Estimates, from a fitted model

Columns: ML-estimated energy gap [electron volts]; ML-estimated bulk modulus [GPa]; ML-estimated shear modulus μ [GPa]; ML-estimated linear expansion coefficient [10⁻⁶/K]; ML-estimated volume per atom [Å³]
As2 Ge1 Rb2 | 1.3, 19, 9, 26.3, 33.3
Fe3 Li3 Mo1 O14 P3 | 2.2, 90, 41, 10.4, 11.12
Nd1 O5 P1 Sr2 W1 | 1.2, 110, 57, 10.6, 15.47
In0.9Ga0.1N [F-43m] | 1.1, 130, 61, 4.3, 14.98
InTi4Se8 (indium titanium selenide) | 0.20, 50, 25, 13.6, 22.3
FeC1.99Sr0.01S2N2 | 3.2, 24, 14, 15.6, 17.13
Gd6CuO10 (gadolinium copper oxide) | 2.6, 140, 65, 10.1, 13.52
Ba0.1Mn1.9Te3O8 | 3.2, 43, 21, 12.4, 15.65
Ta2PdSe2S4 | 0.76, 51, 26, 11.7, 20.0
Na2NiGe2.6Sn0.4S8 | 2.1, 28, 13, 14.9, 22.7
As5 S14 Sm1 | 2.1, 16, 10, 19.5, 24.9
Cd1 Ga2 Pb3 Se6 Te4 | 0.9, 32, 15, 14.5, 29.3
Cs4Cu0.8Hg0.2Sb2Cl12 | 1.5, 15, 7.1, 32.0, 31.5
Na2Zn0.8Cd0.2Se2 (sodium zinc cadmium selenide) | 2.7, 30, 14, 24.4, 24.6
Ca6Na6RuS11 (calcium sodium ruthenium sulfide) | 1.7, 43, 22, 18.0, 22.6
Au1 Ga1 Se2 | 1.1, 57, 19, 7.6, 23.8
O8 Sb1 Sr1 Te1 V1 | 3.0, 54, 30, 9.8, 14.73
Li2NbNiO4 | 2.8, 120, 68, 14.4, 9.68
LaZnP0.2As0.8O | 1.5, 79, 45, 12.7, 18.77
Ge0.2Te0.06Pb0.8Se0.94 | 0.38, 43, 20, 18.0, 28.3
Yb2FeAlO6 (ytterbium iron aluminum oxide) | 2.8, 190, 90, 8.4, 10.66
K2BeCl4 (potassium beryllium chloride) | 7.7, 17, 8, 37.2, 26.0
Ge0.99Pb0.01 | 0.58, 72, 47, 6.3, 23.0
Y0.98Gd0.02CrWO6 | 2.3, 160, 90, 7.0, 11.56
NiSnS | 0.40, 100, 49, 13.2, 17.07
Ge1 Na2 O4 Pb1 | 3.6, 55, 23, 14.8, 15.06
Lu0.9985Ce0.0015FeO3 (lutetium cerium iron oxide) | 2.0, 190, 90, 9.6, 11.08
Cu2Sn0.05Si0.95S4 | 1.3, 65, 24, 11.4, 18.68
BaHg3Te4 (barium mercury telluride) | 0.9, 31, 14, 17.4, 33.6
Cd12 Fe8 Ge17 O58 | 2.7, 140, 49, 6.7, 11.96
Sr5Ho8Mn4O21 (strontium holmium manganese oxide) | 3.0, 130, 68, 10.6, 13.74
B1 P1 Se4 | 2.2, 16, 10, 17.8, 24.7